Neural-network predictions (not simulated directly)

Compound, Symmetry, Case, Method, Surface energy [J/m²]
Ba2CeO4, P42/mnm, (211) surface, ML-r²SCAN, 0.76
Y4N2Te3, Pnna, (112) face, ML-r²SCAN, 0.67
Lu3InC, Cmcm, (130) face, ML-r²SCAN, 1.25
La2CuInO4, I-4, (100) surface, ML-r²SCAN, 0.57
SrAs, Cmcm, (010) face, ML-r²SCAN, 0.51
CaIr7Ta7SeO32, P1, (110) face, ML-r²SCAN, 1.33
TiGeAsO, R3m, (0001) face, ML-r²SCAN, 0.19
Sc3SiC2, P63/mmc, (11-20) surface, ML-r²SCAN, 1.47